Estimated by a model fitted to DFT

surrogate HSE06 gives Na at a site normally held by Hf as a nearest neighbour of an extra Co atom between lattice sites in HfO2 (Pca21) a binding energy with the Fermi level at mid-gap of 1.77 eV. ML-predicted HSE06 gives one Cr atom in an interstitial position adjacent to an extra N atom between lattice sites in hexagonal GaN a binding energy (positive if they attract) (Cr_i(+1) + N_i(+1) → Cr_i–N_i(+2)) of 1.2 eV. ML-estimated HSE06 predicts that Cr at an interstitial site in the first coordination shell of the N_O substitutional defect in θ-Al2O3 (C2/m) has a complex binding energy with E_F at the valence band's top of -1.41 eV. ML-HSE06 predicts that silicon in place of one yttrium atom next to substitutional titanium on the yttrium sublattice in bixbyite Y2O3 has a binding energy (positive if they attract) (Si_Y(-1) + Ti_Y(0) → Si_Y–Ti_Y(-1)) of 0.58 eV. ML-predicted HSE06 gives substitutional Mg on the B sublattice paired with P substituting for As in cubic BAs a binding energy (positive if they attract) (Mg_B(-1) + P_As(0) → Mg_B–P_As(-1)) of 0.43 eV. ML-estimated HSE06 predicts that C on N's site next to Zn on Al's site in wurtzite AlN has an association energy for C_N(+1) + Zn_Al(+1) → C_N–Zn_Al(+2) of 2.45 eV. ML-estimated HSE06 gives B substituting for C immediately neighbouring Te substituting for C in C (Fd-3m) a binding energy (positive if they attract) (B_C(-1) + Te_C(0) → B_C–Te_C(-1)) of 0.62 eV. surrogate HSE06 gives Be on Sr's site next to Cd on Ti's site in tetragonal SrTiO3 a complex binding energy, Be_Sr(+1) + Cd_Ti(0) → Be_Sr–Cd_Ti(+1) of 0.63 eV. ML-HSE06 gives substitutional Mo on the C site directly beside the N_i defect in 4H-SiC (P63mc) a binding energy (positive if they attract) (between neutral defects) of 1.61 eV. surrogate HSE06 gives the Al_Ge substitutional defect immediately neighbouring an extra F atom between lattice sites in quartz-type GeO2 a binding energy (positive if they attract) (Al_Ge(-1) + F_i(-1) → Al_Ge–F_i(-2)) of -0.76 eV. ML-estimated HSE06 predicts that the C_S-C_S pair in 2H-WS2 (P63/mmc) has a binding energy (positive if they attract) (C_S(0) + C_S(0) → C_S–C_S(0)) of 1.37 eV. ML-predicted HSE06 predicts that the Be_i-O_i pair in anatase TiO2 has a binding energy (positive if they attract) (Be_i(+2) + O_i(0) → Be_i–O_i(+2)) of 0.15 eV. ML-estimated HSE06 gives the I-on-O substitution adjacent to P on the La sublattice in A-type La2O3 a binding energy (positive if they attract) (I_O(+3) + P_La(+2) → I_O–P_La(+5)) of 0.68 eV. ML-estimated HSE06 predicts that the C interstitial directly beside substitutional Li on the Ga site in β-Ga2O3 has an energy lowering upon pairing, Li_Ga(+1) + C_i(+2) → Li_Ga–C_i(+3) of 2.17 eV. ML-estimated HSE06 predicts that B at an In site beside Al on the In site in c-In2O3 has a neutral complex dissociation energy of 0.02 eV. surrogate HSE06 predicts that the Re_Ga-Cr_i pair in InGaZnO4 (P2/m) (an ordered alloy) has a binding energy (positive if they attract) (Re_Ga(+2) + Cr_i(+2) → Re_Ga–Cr_i(+4)) of -0.9 eV.